# Predictions of a model fitted to DFT for materials that may not exist

Within ML-r²SCAN+rVV10, the NiC2N2Te2 homobilayer (remark: this method failed a lab check) is found to have a work of separation W_sep of 0.26 J m⁻². Within ML-r²SCAN+rVV10, 2L black H (remark: this method failed a lab check) is found to have a work of separation W_sep of 0.32 J m⁻². bilayer BiTe2 was studied in ML-r²SCAN+rVV10 (remark: this method failed a lab check), where its work of separation W_sep equals 0.35 J m⁻². Within ML-r²SCAN+rVV10, the CdBr2 homobilayer (remark: this method failed a lab check) is found to have a work of separation W_sep of 0.18 J m⁻². the AlS homobilayer was studied in ML-r²SCAN+rVV10 (remark: this method failed a lab check), where its work of separation W_sep equals 0.23 J m⁻². Within ML-r²SCAN+rVV10, the Nb2PtS6 homobilayer (remark: this method failed a lab check) is found to have a work of separation W_sep of 0.35 J m⁻². Within ML-r²SCAN+rVV10, the TiTe2As2 homobilayer (remark: this method failed a lab check) is found to have a work of separation W_sep of 0.34 J m⁻². the ZrZnTe3 homobilayer was studied in ML-r²SCAN+rVV10 (remark: this method failed a lab check), where its work of separation W_sep equals 0.30 J m⁻². Within ML-r²SCAN+rVV10, the GaGeTe homobilayer (remark: this method failed a lab check) is found to have a work of separation W_sep of 0.25 J m⁻². Within ML-r²SCAN+rVV10, the Bi2Te2Se homobilayer (remark: this method failed a lab check) is found to have a work of separation W_sep of 0.29 J m⁻². Within ML-r²SCAN+rVV10, bilayer NaSnPO3F(OH) (remark: this method failed a lab check) is found to have a work of separation W_sep of 0.57 J m⁻². Within ML-r²SCAN+rVV10, the TaTe2 homobilayer (remark: this method failed a lab check) is found to have a work of separation W_sep of 0.41 J m⁻². Within ML-r²SCAN+rVV10, the GeO homobilayer (remark: this method failed a lab check) is found to have a work of separation W_sep of 0.44 J m⁻². the HfSiTe4 homobilayer was studied in ML-r²SCAN+rVV10 (remark: this method failed a lab check), where its work of separation W_sep equals 0.34 J m⁻². Within ML-r²SCAN+rVV10, the CrS2Se homobilayer (remark: this method failed a lab check) is found to have a work of separation W_sep of 0.33 J m⁻². the CrOI homobilayer was studied in ML-r²SCAN+rVV10 (remark: this method failed a lab check), where its work of separation W_sep equals 0.27 J m⁻². the GaSnTe homobilayer was studied in ML-r²SCAN+rVV10 (remark: this method failed a lab check), where its work of separation W_sep equals 0.24 J m⁻². Within ML-r²SCAN+rVV10, the SnP2S6 homobilayer (remark: this method failed a lab check) is found to have a work of separation W_sep of 0.25 J m⁻². bilayer Rh2PS2 was studied in ML-r²SCAN+rVV10 (remark: this method failed a lab check), where its work of separation W_sep equals 0.49 J m⁻². the TiTaS4 homobilayer was studied in ML-r²SCAN+rVV10 (remark: this method failed a lab check), where its work of separation W_sep equals 0.34 J m⁻². bilayer LaPSe4 was studied in ML-r²SCAN+rVV10 (remark: this method failed a lab check), where its work of separation W_sep equals 0.25 J m⁻². Within ML-r²SCAN+rVV10, bilayer TaFe2TeSe (remark: this method failed a lab check) is found to have a work of separation W_sep of 0.37 J m⁻². the WNiCl5 homobilayer was studied in ML-r²SCAN+rVV10 (remark: this method failed a lab check), where its work of separation W_sep equals 0.22 J m⁻². the Sc3Se4 homobilayer was studied in ML-r²SCAN+rVV10 (remark: this method failed a lab check), where its work of separation W_sep equals 0.31 J m⁻². the Ga2Se3 homobilayer was studied in ML-r²SCAN+rVV10 (remark: this method failed a lab check), where its work of separation W_sep equals 0.26 J m⁻². the NbNiTe5 homobilayer was studied in ML-r²SCAN+rVV10 (remark: this method failed a lab check), where its work of separation W_sep equals 0.35 J m⁻². Within ML-r²SCAN+rVV10, bilayer Na3TeO3(OH) (remark: this method failed a lab check) is found to have a work of separation W_sep of 0.33 J m⁻². Within ML-r²SCAN+rVV10, the YHBr homobilayer (remark: this method failed a lab check) is found to have a work of separation W_sep of 0.22 J m⁻². bilayer TiVS4 was studied in ML-r²SCAN+rVV10 (remark: this method failed a lab check), where its work of separation W_sep equals 0.34 J m⁻². the MnS homobilayer was studied in ML-r²SCAN+rVV10 (remark: this method failed a lab check), where its work of separation W_sep equals 0.38 J m⁻². the MnTe homobilayer was studied in ML-r²SCAN+rVV10 (remark: this method failed a lab check), where its work of separation W_sep equals 0.32 J m⁻². Within ML-r²SCAN+rVV10, bilayer Mn2NiSe4 (remark: this method failed a lab check) is found to have a work of separation W_sep of 0.47 J m⁻².